crystal; functional; remark; result
Fm-3m BaS(100) on P63mc ZnO(11-20); ML-r2SCAN+rVV10 with HSE06 band edges; -; hole barrier from BaS into ZnO 0.7 eV
cubic LaAlO3(110) on a cubic Y2O3(110) substrate; ML-r2SCAN+rVV10 with HSE06 band edges; -; hole barrier from LaAlO3 into Y2O3 0.1 eV
tetragonal RuIn3(100) on a monoclinic TaON(100) substrate; ML-r2SCAN+rVV10 with HSE06 band edges; -; hole barrier from RuIn3 into TaON 2.6 eV
C2/c Y2SiO5(11-1) on Pa-3 RuTe2(100); ML-r2SCAN+rVV10 with HSE06 band edges; -; hole barrier from Y2SiO5 into RuTe2 -2.3 eV
F-43m InP(110) on C2/c ZnSiO3(100); ML-r2SCAN+rVV10 with HSE06 band edges; -; hole barrier from InP into ZnSiO3 2.4 eV
cubic ScNiBi(110) on an orthorhombic GdAlO3(100) substrate, coincidence cell 2; ML-r2SCAN+rVV10 with HSE06 band edges; 4f levels left out; hole barrier from ScNiBi into GdAlO3 4.5 eV
Cmcm CaSO4(100) on P63mc AlN(11-20); ML-r2SCAN+rVV10 with HSE06 band edges; -; hole barrier from CaSO4 into AlN -2.2 eV
Pm-3m BaZrO3(100) on I4/mcm Ba3TiS5(001); ML-r2SCAN+rVV10 with HSE06 band edges; -; hole barrier from BaZrO3 into Ba3TiS5 -2.7 eV
P21/m In6S7(101) on R-3c Al2O3(01-12), fit 3; ML-r2SCAN+rVV10 with HSE06 band edges; -; hole barrier from In6S7 into Al2O3 3.4 eV
monoclinic Y2MoO6(010) on a cubic CdSe(110) substrate; ML-r2SCAN+rVV10 with HSE06 band edges; -; hole barrier from Y2MoO6 into CdSe -1.8 eV
monoclinic PrNbO4(110) on a tetragonal TlInSe2(110) substrate; ML-r2SCAN+rVV10 with HSE06 band edges; 4f levels left out; hole barrier from PrNbO4 into TlInSe2 -2.3 eV
tetragonal Ba2ZrO4(001) on an orthorhombic Rb2S3(010) substrate; ML-r2SCAN+rVV10 with HSE06 band edges; -; hole barrier from Ba2ZrO4 into Rb2S3 -0.7 eV
rhombohedral KPrO2(10-14) on a cubic GaAs(110) substrate; ML-r2SCAN+rVV10 with HSE06 band edges; 4f levels left out; hole barrier from KPrO2 into GaAs -1.5 eV
rhombohedral InF3(01-12) on a tetragonal Rb2HgO2(001) substrate; ML-r2SCAN+rVV10 with HSE06 band edges; -; hole barrier from InF3 into Rb2HgO2 -5.6 eV
tetragonal Sr3Ti2O7(001) on a cubic InP(110) substrate; ML-r2SCAN+rVV10 with HSE06 band edges; -; hole barrier from Sr3Ti2O7 into InP -2.0 eV
I41/amd In2S3(001) on Pm-3m PbTiO3(110); ML-r2SCAN+rVV10 with HSE06 band edges; -; hole barrier from In2S3 into PbTiO3 0.4 eV
hexagonal MoTe2(0001) on a rhombohedral Ba3P2O8(0001) substrate; ML-r2SCAN+rVV10 with HSE06 band edges; -; hole barrier from MoTe2 into Ba3P2O8 0.7 eV
Pmc21 AlInN2(100) [wurtzite (11-20)] on Cmc21 Ca3Ti2O7(100); ML-r2SCAN+rVV10 with HSE06 band edges; -; hole barrier from AlInN2 into Ca3Ti2O7 2.3 eV
cubic PbF2(111) on a tetragonal LuVO4(100) substrate; ML-r2SCAN+rVV10 with HSE06 band edges; -; hole barrier from PbF2 into LuVO4 0.3 eV
I41/a ZrGeO4(001) on P3121 Te(10-10); ML-r2SCAN+rVV10 with HSE06 band edges; -; hole barrier from ZrGeO4 into Te -3.9 eV
trigonal BaMg2Sb2(10-11) on a tetragonal Cu2CdSnTe4(001) substrate; ML-r2SCAN+rVV10 with HSE06 band edges; -; hole barrier from BaMg2Sb2 into Cu2CdSnTe4 0.3 eV
orthorhombic Rb2S3(010) on a HfO2(100) (Pca21) substrate; ML-r2SCAN+rVV10 with HSE06 band edges; -; hole barrier from Rb2S3 into HfO2 2.6 eV
cubic CsPbCl3(110) on a cubic Si(110) substrate, coincidence cell 2; ML-r2SCAN+rVV10 with HSE06 band edges; -; hole barrier from CsPbCl3 into Si -0.3 eV
monoclinic ZrS3(001) on an orthorhombic SnS(100) substrate; ML-r2SCAN+rVV10 with HSE06 band edges; -; hole barrier from ZrS3 into SnS -1.7 eV